Values estimated by a neural network for known or invented materials (not calculations).

Crystal  Theory  Remark  Result
orthorhombic Bi2MoO6(110) on an orthorhombic OsAs2(101) substrate  ML-r2SCAN+rVV10 with HSE06 band edges  -  hole barrier from Bi2MoO6 into OsAs2 -2.40 eV
F-43m BAs(110) on P42/mbc SeO2(100)  ML-r2SCAN+rVV10 with HSE06 band edges  -  hole barrier from BAs into SeO2 2.76 eV
cubic SrS(100) on a tetragonal HfGeO4(001) substrate  ML-r2SCAN+rVV10 with HSE06 band edges  -  hole barrier from SrS into HfGeO4 2.90 eV
orthorhombic Ca3SiO(001) on a tetragonal SrAu2O4(100) substrate, lattice match 2  ML-r2SCAN+rVV10 with HSE06 band edges  -  hole barrier from Ca3SiO into SrAu2O4 2.35 eV
P4/nmm SrHBr(001) on R-3c NdAlO3(11-20)  ML-r2SCAN+rVV10 with HSE06 band edges  4f levels left out  hole barrier from SrHBr into NdAlO3 0.96 eV
rhombohedral KLuS2(10-14) on a cubic BaSnO3(100) substrate  ML-r2SCAN+rVV10 with HSE06 band edges  -  hole barrier from KLuS2 into BaSnO3 2.02 eV
monoclinic Zn3Mo2O9(001) on a cubic SrTiO3(100) substrate, lattice match 2  ML-r2SCAN+rVV10 with HSE06 band edges  -  hole barrier from Zn3Mo2O9 into SrTiO3 -0.28 eV
tetragonal Sr2ZnN2(001) on a cubic InAs(100) substrate  ML-r2SCAN+rVV10 with HSE06 band edges  -  hole barrier from Sr2ZnN2 into InAs 0.00 eV
monoclinic HfSe3(001) on a monoclinic Ga2O3(100) substrate  ML-r2SCAN+rVV10 with HSE06 band edges  -  hole barrier from HfSe3 into Ga2O3 2.07 eV
tetragonal ZrSiO4(100) on a rhombohedral CdCN2(01-12) substrate  ML-r2SCAN+rVV10 with HSE06 band edges  -  hole barrier from ZrSiO4 into CdCN2 -2.22 eV
orthorhombic Ge2ON2(110) on a tetragonal Ba2OTe(001) substrate  ML-r2SCAN+rVV10 with HSE06 band edges  -  hole barrier from Ge2ON2 into Ba2OTe -1.62 eV
cubic SrN2O6(110) on a cubic PbSe(100) substrate  ML-r2SCAN+rVV10 with HSE06 band edges  -  hole barrier from SrN2O6 into PbSe -4.77 eV
Pa-3 ZnSe2(110) on I23 Bi12GeO20(100)  ML-r2SCAN+rVV10 with HSE06 band edges  -  hole barrier from ZnSe2 into Bi12GeO20 1.72 eV
trigonal Nd2O2S(01-11) on a cubic Cu3TaS4(100) substrate  ML-r2SCAN+rVV10 with HSE06 band edges  4f levels left out  hole barrier from Nd2O2S into Cu3TaS4 -0.24 eV
Fm-3m PbTe(100) on I-42d CuInSe2(110)  ML-r2SCAN+rVV10 with HSE06 band edges  -  hole barrier from PbTe into CuInSe2 0.10 eV
orthorhombic Bi2MoO6(110) on a hexagonal WSe2(0001) substrate, lattice match 2  ML-r2SCAN+rVV10 with HSE06 band edges  -  hole barrier from Bi2MoO6 into WSe2 -1.74 eV